Crystal  Method  Remark  Formation energy [eV/atom]
amorphous 50.4La2O3-49.6SiO2 (mol%)  ML-r²SCAN+rVV10  a learned potential made the glass  -3.6
amorphous In43Zn33Sn24 oxide  ML-r²SCAN+rVV10  a learned potential made the glass  -1.7
amorphous 52SiO2-48HfO2 (mol%)  ML-r²SCAN+rVV10  a learned potential made the glass  -3.3
amorphous Ca60P33La7  ML-r2SCAN  a learned potential made the glass  -0.8
amorphous Ge36Sb12Te42Se10  ML-r²SCAN+rVV10  a learned potential made the glass  0.0
amorphous Ni35Fe27Zr12Hf26  ML-r2SCAN  a learned potential made the glass  -0.2
amorphous Co64Si27Y9 oxide  ML-r²SCAN+rVV10  a learned potential made the glass  -2.3
amorphous Ga96S4 oxide  ML-r²SCAN+rVV10  a learned potential made the glass  -2.0
amorphous 72PbO-28HfO2 (mol%)  ML-r²SCAN+rVV10  a learned potential made the glass  -2.1
amorphous 79ZnO-14SiO2-7WO3 (mol%)  ML-r²SCAN+rVV10  a learned potential made the glass  -1.9
amorphous Fe77B16Zr7  ML-r2SCAN  a learned potential made the glass  0.0
amorphous Si57N20H16O7 at 2.280 g/cm³  ML-r²SCAN+rVV10  a learned potential made the glass  -0.5
amorphous Ti39Al31Zr30 oxide  ML-r²SCAN+rVV10  a learned potential made the glass  -3.4
amorphous Sb44Ge6Se50  ML-r²SCAN+rVV10  a learned potential made the glass  -0.1
amorphous Ga12Se88  ML-r²SCAN+rVV10  a learned potential made the glass  -0.1
amorphous Zr56Hf32Y12 oxynitride with 50% N  ML-r²SCAN+rVV10  a learned potential made the glass  -2.7